Values estimated by a neural network for real and hypothetical materials (not simulated directly).

Bi1 Te1 (Fm-3m, No. 225) by ML-r2SCAN -> B0 54 GPa
NF3 (R-3) by ML-HSE06+D3 -> predicted VBM–CBM gap 9.3 eV
R-3m KNdTe2(0001) on Ia-3 In2O3(100) by ML-r2SCAN+rVV10 (remark: this method failed a lab check) -> interfacial work of separation 1.2 J/m^2
Al2 B6 Mn1 Ti1 W1 (P3m1, No. 156) by ML-r2SCAN -> electron-phonon resistivity at 300 K 25 uOhm cm
Cu6 In1 Sb1 (I4/mmm, No. 139) by ML-r2SCAN -> predicted VBM–CBM gap 0.0 eV
Ca1 Mo1 O12 Sr2 Te2 (001) (I41/a, No. 88) by ML-r2SCAN+U -> IP 7.2 eV
W (110) contact to 1L PdSe2 by ML-r2SCAN+rVV10 -> unrelaxed W_sep 4.9 J/m^2
Ca2Rh6Ru (Immm), (103) surface by ML-PBEsol -> surface energy per unit area 1.9 J/m^2